Surrogate-model predictions

ML-estimated r2SCAN predicts that vacancy-mediated Ga_Ge (V_Ge partner) in charge state +1 in Ge (diamond-cubic) has a migration barrier of 1.09 eV. ML-HSE06 predicts that Te on O's site next to interstitial Ni in tetragonal SrTiO3 [I4/mcm] has a complex binding energy for total charge +6 of -0.1 eV. surrogate HSE06 gives Fe in interstitial configuration [0] in Al2O3 [R-3c] (corundum) a migration energy of 1.99 eV. ML-predicted HSE06 predicts that Ge_Sn + V_Sn complex in the -4 charge state in SnO2 (rutile) has a rate-limiting migration barrier of 2.32 eV.